Estimated by a model fitted to DFT

- elemental silicon (Si), chromium-silver pair (Cr_{i}–Ag_{Si}): estimated HSE06 hybrid DFT (remark: shallow levels aren't counted) ε(1+/0) − Ev 0.41 eV
- 4H-SiC (P63mc), O on C's site next to Ru on Si's site: estimated HSE06 hybrid DFT (remark: shallow levels aren't counted) ε(2+/1+) − Ev 1.03 eV
- gallium mononitride (GaN), zirconium-copper pair (ZrGa–CuGa): ML-HSE06 hybrid DFT (remark: shallow levels aren't counted) ε(1+/0) − Ev 0.25 eV
- gallium monoarsenide (GaAs), gallium-carbon pair (GaAs–CAs): ML-estimated HSE06 hybrid DFT (remark: shallow levels aren't counted) ε(1−/2−) − Ev 0.78 eV